Estimated by a model fitted to DFT

Task: estimate the ML-HSE result for the Si<sub>Hf</sub>–Hf<sub>i</sub> pair in monoclinic HfO<sub>2</sub>.
Answer: binding energy E<sub>b</sub> (Si<sub>Hf</sub>[-] + Hf<sub>i</sub>[0] → (Si<sub>Hf</sub>-Hf<sub>i</sub>)[-], positive if bound) 2.65 eV